Estimates, from a fitted model

Columns: ML-estimated Debye temperature θ_D [kelvins]; ML-estimated modulus of elasticity [GPa]; ML-estimated highest Raman-active frequency [cm⁻¹]; ML-estimated formation enthalpy [eV per atom]
BiLaTeSeO | 187 66 390 -1.7
KGa7 | 260 61 245 -0.13
Cr4SmS4 | 336 104 373 -1.1
CaNiSb | 282 90 234 -0.73
Mg3CaS4 | 487 113 338 -1.9
Au0.24Pd0.76Te2 | 201 70 182 -0.25
PdIn2 | 224 80 159 -0.48
Nb1.2Mn1.8 | 399 213 309 -0.15
Ir3Eu7 (P63mc) | 143 42.0 143 -0.43
Ga0.85Co1.15 | 400 189 300 -0.24
Rh1.15Al0.1Ge | 356 195 355 -0.58
Ni4Nb3Al2Mn2 | 352 184 348 -0.35
CoMo5Lu | 333 202 306 -0.03
Nb20.38Ta0.02Ru5.7Sn3.9 | 363 227 278 -0.25
NbRuSn | 290 167 245 -0.30
In0.01B0.99P | 925 350 808 -0.55
MnGeF6 | 332 49.1 653 -2.8
HgCsYbS3 | 166 41.6 333 -1.4
Sn3Cu2S3 (R-3) | 252 66 301 -0.36
FeZnY | 290 101 230 -0.23
PtTiO5 | 402 156 809 -1.6
AlCo6W6 | 375 304 356 -0.10
Nd0.9Ca0.1 | 156 38.0 130 -0.04
InTa3 | 208 151 202 -0.03
Cs2TlPd2S4 | 150 25.4 386 -0.78
In2As3H3O9 | 279 48.0 1774 -1.4